Within ML-r²SCAN+rVV10 with HSE06 band edges, Ge on As's site in Ag3AsSe4 (space group Pmn21) (remark: further charges may be stable) is found to have a (1-/0) CTL above the VBM of 0.06 eV. Cc Cu2SnS3(010) on C2/m TiO(001) was studied in ML-r²SCAN+rVV10 (remark: this method failed a lab check), where its work of separation equals 2.32 J/m².